# Properties predicted by machine learning for real and hypothetical materials (not simulated directly)

[ML-r2SCAN+rVV10] Cd (10-10)/single-layer ZrS3 junction: unrelaxed work of separation = 0.4 J/m²
[ML-r2SCAN with HSE06's shift] amorphous Ta0.72Hf0.14Zr0.1Nb0.04Ox (remark: a learned potential made the glass; this method failed a lab check): predicted Tauc gap = 4.6 eV
[ML-r²SCAN] amorphous SiO2/HfO2 gate stack with 3.6×10¹⁴ cations/cm² in its 50% Ba–50% Yb oxide dipole layer (remark: a learned potential made the glass; this method failed a lab check; the HfO2 is largely crystalline): threshold shift = -0.92 V
[ML-r2SCAN+U] rhombohedral As1 Mg2 O6 V1 (R3, No. 146): bulk modulus = 175 GPa
[ML-r²SCAN] monoclinic Ga9 Sb3 Se18 Te2 (C2, No. 5): electronic permittivity by r2SCAN = 8
[ML-r2SCAN+rVV10] trigonal H3 N1 O7 P2 Si1 (P3, No. 143): mean electron effective mass = 0.5 electron masses
[ML-r²SCAN] (0 0 1)-oriented monoclinic Rb4 S2 Se1 Zn1 surface (P2_1/c, No. 14): ionization potential = 3.2 eV
[ML-r2SCAN with HSE06's shift] amorphous La0.54Sn0.46Ox (remark: a learned potential made the glass; this method failed a lab check): predicted Tauc gap = 3.8 eV